Machine-learning estimates, not calculations

| Formula | Theory | Remark | Result |
|---|---|---|---|
| orthorhombic Ni$_{2}$Si(001)/cubic TiIr$_{3}$(111) junction | ML-r2SCAN+rVV10 | - | work of separation (WoS) 4.6 J/m2 |
| monoclinic PbTi$_{3}$O$_{7}$(100)/cubic SrN$_{2}$O$_{6}$(110) junction | ML-r2SCAN+rVV10 | - | work of separation (WoS) 0.3 J/m2 |
| Sc(0001)/TiO$_{2}$(001) (anatase type) stack | ML-r2SCAN+rVV10 | this method failed a lab check: a work of adhesion's change between two substrates | interfacial cleavage energy 3.1 J/m2 |
| Im-3m Fe(111) on R-3m TlErS2(0001) | ML-r2SCAN+rVV10 | this method failed a lab check: work of separation | work of separation (WoS) 1 J/m2 |
| tetragonal ZrS(001)/orthorhombic Mo$_{2}$C(111) junction | ML-r2SCAN+rVV10 | - | work of separation (WoS) 2.1 J/m2 |
| tetragonal Mo$_{2}$B(211)/tetragonal Mo$_{2}$N(100) junction | ML-r2SCAN+rVV10 | - | work of separation (WoS) 4.2 J/m2 |
| CrSi2-type NbGe$_{2}$(0001)/rhombohedral GeSb$_{2}$Te$_{4}$(0001) junction | ML-r2SCAN+rVV10 | this method failed a lab check: work of separation | work of separation (WoS) 1 J/m2 |
| P-62m Pd2Ge(10-10) on Pm-3m HoHg(111) | ML-r2SCAN+rVV10 | - | work of separation (WoS) 3.1 J/m2 |
| P-62m Pd2Si(10-10) on Cmcm CaSO4(001) | ML-r2SCAN+rVV10 | this method failed a lab check: work of separation | work of separation (WoS) 0.4 J/m2 |
| face-centered cubic Al(110)/tetragonal CdSiAs$_{2}$(110) junction | ML-r2SCAN+rVV10 | this method failed a lab check: work of separation | work of separation (WoS) 1.1 J/m2 |
| Pnma Cr3C2(100) on Fm-3m NaCl(100) | ML-r2SCAN+rVV10 | this method failed a lab check: work of separation | work of separation (WoS) 0.6 J/m2 |
| Pm-3m TiTc(111) on P42/mnm IrO2(110) | ML-r2SCAN+rVV10 | - | work of separation (WoS) 4.8 J/m2 |